amorphous SiO2-Al2O3-Y2O3 (molar ratio 75.8:19.3:5) / ML-HSE06 (remark: a learned potential made the glass) / predicted energy gap including band tails 5.8 eV
amorphous As67Te24Se9 / ML-r²SCAN+D3 (remark: a learned potential made the glass) / predicted band gap E_g excluding band-tail states 1.2 eV
amorphous As38Ge12Se26Te24 / ML-HSE06 (remark: a learned potential made the glass) / predicted band gap E_g excluding band-tail states 1.7 eV
amorphous Si0.73Al0.27O0.93N0.62 / ML-HSE06 (remark: a learned potential made the glass) / predicted energy gap including band tails 4.6 eV
amorphous Si0.62Ta0.21Ti0.17O1.45N0.43 / ML-HSE06 (remark: a learned potential made the glass) / predicted energy gap including band tails 3.3 eV
amorphous Y2O3-SiO2-MgO (molar ratio 32.5:39.7:27.8) / ML-HSE06 (remark: a learned potential made the glass) / predicted energy gap including band tails 5.4 eV
amorphous Ge22Si22S25Se31 / ML-r²SCAN+D3 (remark: a learned potential made the glass) / predicted band gap E_g excluding band-tail states 2.0 eV
amorphous SiO2-La2O3-Ta2O5 (molar ratio 64.9:25:10.1) / ML-r²SCAN (remark: a learned potential made the glass) / predicted energy gap including band tails 4.3 eV
amorphous Ga0.58Al0.42O0.91N0.39 / ML-r²SCAN (remark: a learned potential made the glass) / predicted energy gap including band tails 2.6 eV
amorphous As31Ge10Se59 / ML-HSE06 (remark: a learned potential made the glass) / predicted band gap E_g excluding band-tail states 2.3 eV
amorphous Se76Si16As8 / ML-r²SCAN+D3 (remark: a learned potential made the glass) / predicted band gap E_g excluding band-tail states 1.9 eV
amorphous As87Al8Mg5 oxynitride with 28% N / ML-HSE06 (remark: a learned potential made the glass) / predicted energy gap including band tails 3.4 eV
amorphous As10Ge2Se70S18 / ML-r²SCAN+D3 (remark: a learned potential made the glass) / predicted band gap E_g excluding band-tail states 1.7 eV
amorphous Ge20Si8Se72 / ML-r²SCAN+D3 (remark: a learned potential made the glass) / predicted band gap E_g excluding band-tail states 1.8 eV
amorphous As45Ge14Se29Te12 / ML-r²SCAN+D3 (remark: a learned potential made the glass) / predicted band gap E_g excluding band-tail states 1.4 eV
amorphous Se55As24Te15Ge6 / ML-HSE06 (remark: a learned potential made the glass) / predicted band gap E_g excluding band-tail states 2.0 eV